Estimates from a network trained on simulations

ML-r2SCAN+rVV10 predicts that LiCl (lithium chloride) [Pm$\bar{3}$m, cubic] has an enthalpy of formation of -1.99 eV/atom. ML-r2SCAN predicts that Mg$_2$Sn$_2$SbP$_3$ [P2$_1$3, cubic] (for T = 300 K) has a lattice thermal conductivity κ$_l$ in the absence of isotopic disorder of 6.4 W/mK. ML-r2SCAN and r2SCAN+rVV10 gives ScBPb$_3$O$_6$ [R$\bar{3}$, rhombohedral] a total (electronic + ionic) dielectric constant of 18.2. ML-r2SCAN+rVV10 gives Ga$_{12}$SbP$_{11}$ [Cm, monoclinic] a shear modulus of 56 GPa. ML-r2SCAN with HSE06 band edges predicts that a sulfur interstitial defect in Ca$_5$Al$_2$P$_6$ [Pbam, orthorhombic] (under the most favorable growth conditions for the defect) (remark: further charges may be stable) has a ΔH$_f$ (E$_F$ = E$_{VBM}$ + E$_g$/2) of 2.28 eV. ML-r2SCAN predicts that a solid solution of molybdenum in nickel at a temperature of 750 K has a GB segregation free energy of -0.28 eV. ML-r2SCAN predicts that Ba$_6$La$_2$Te$_3$O$_{18}$ [Immm, orthorhombic] has a hole effective mass m$_h$* of 3.8 m_e. ML-r2SCAN+D3 gives glassy silicon-antimony-sulfur (15 at.% Si, 9 at.% Sb and 76 at.% S) (remark: a learned potential made the glass) a per-atom formation energy of -0.29 eV/atom. ML-r2SCAN with HSE06's shift predicts that amorphous In66Ta10Te24 (remark: a learned potential made the glass; this method failed a lab check) has an estimated Tauc band gap of 0.81 eV. ML-r2SCAN+rVV10 gives Sc$_2$P$_2$Se$_6$ [P2$_1$/c, monoclinic] a shear modulus of 21.9 GPa. ML-r2SCAN with hybrid band edges gives amorphous Si$_{0.6}$Pr$_{0.4}$S$_{1.8}$ deposited on SiGe$_3$ (remark: a learned potential made the glass; this method failed a lab check; 4f levels left out) a conduction-edge offset (Si$_{0.6}$Pr$_{0.4}$S$_{1.8}$ minus SiGe$_3$) of 2.01 eV. ML-r2SCAN gives Mn$_2$Pd$_6$La (201) [P4/mmm, tetragonal] a surface energy of 1.41 J m⁻². ML-r2SCAN predicts that the (151) surface of BaCeCuS3 [Cmcm] has an ionization potential of 2.84 eV. an ML model of the study of adsorption in HSE06+D4 (starting from r2SCAN's structures) gives ZrTaSb (001) [I4/mmm, tetragonal] a HSE06+D4 adsorption energy of chlorine of -1.84 eV. ML-r2SCAN predicts that La$_2$ZnO$_2$ (321) [I4/mmm, tetragonal] has a surface energy of 0.67 J m⁻². ML-r2SCAN gives BaGaTeO$_6$ [P$\bar{3}$1c, trigonal] a Drude plasma frequency of 0.72 eV. ML-HSE06 gives CaMgSi2O6 [R3] an electronic part of the relative permittivity (ε$_{el}$) of 3.01. ML-r2SCAN+rVV10 gives Y$_4$Np$_3$Se [Cmmm, orthorhombic] an estimated VBM–CBM gap of 0.00 eV. ML-r2SCAN predicts that glassy Si$_{27.7}$Hf$_{5.7}$O$_{66.7}$ (remark: a learned potential made the glass) has a zero-frequency dielectric constant of 5.04. ML-r2SCAN+D3 gives glassy silicon-arsenic-antimony-tellurium-sulfur (12 at.% Si, 19 at.% As, 10 at.% Sb, 40 at.% Te and 19 at.% S) (remark: a learned potential made the glass) a per-atom formation energy of -0.10 eV/atom. ML-r2SCAN with HSE06 band edges predicts that strontium-site lanthanum in CdSr$_3$O$_4$ [Cmmm, orthorhombic] (remark: further charges may be stable) has a (1+/0) thermodynamic transition level above the valence band edge of 3.65 eV. ML-r2SCAN+U gives YMnCdSnO6 [Pmn21] a shear modulus of 69 GPa. ML-r2SCAN+rVV10 with HSE06 band edges predicts that a Ru(10$\bar{1}$1) contact to single-layer HfSe$_2$ (remark: this method failed a lab check) has an n-type SBH of 0.29 eV. ML-HSE06 + spin-orbit coupling gives the interface of In$_x$Ga$_{1-x}$As (x = 0.8125) with ZnSe, coherently strained to (001)-oriented GaAs (remark: this method failed a lab check) a VBO (In$_{0.8125}$Ga$_{0.1875}$As relative to ZnSe) of 1.17 eV. ML-HSE06 + spin-orbit coupling predicts that the interface of ZnO with Mg$_{0.375}$Cd$_{0.1875}$Zn$_{0.4375}$O, coherently strained to (0001)-oriented GaN (remark: this method failed a lab check) has a VBO (ZnO relative to Mg$_{0.375}$Cd$_{0.1875}$Zn$_{0.4375}$O) of 0.31 eV. ML-PBEsol predicts that Y$_3$RhSn (010) [Cmcm, orthorhombic] has a vacuum work function of 3.10 eV. ML-r2SCAN predicts that Co$_3$Ru (111) [Fm$\bar{3}$m, cubic] has a vacuum work function of 4.71 eV. ML-r2SCAN+rVV10 predicts that C$_{16}$H$_{16}$S$_2$ [P2$_1$/c, monoclinic] has an enthalpy of formation of 0.00 eV/atom. ML-r2SCAN+rVV10 predicts that bilayer LaCl(OH)2 (group 62) (remark: this method failed a lab check) has a work of separation of 0.666 J m⁻². ML-r2SCAN predicts that Ag$_{47}$SbS$_{24}$ [Amm2, orthorhombic] has an enthalpy of formation of -0.13 eV/atom. ML-HSE06 + spin-orbit coupling gives the interface of GaAs$_{1-x}$P$_x$ (x = 0.1875) with Al$_x$Ga$_{1-x}$As (x = 0.625), coherently strained to (001)-oriented GaAs (remark: this method failed a lab check) a CBO (Al$_{0.625}$Ga$_{0.375}$As relative to GaAs$_{0.8125}$P$_{0.1875}$) of 0.19 eV. ML-r2SCAN predicts that TcAg$_8$Sn$_7$Si$_8$P$_{24}$ [Cm, monoclinic] has a bulk elastic modulus of 78 GPa.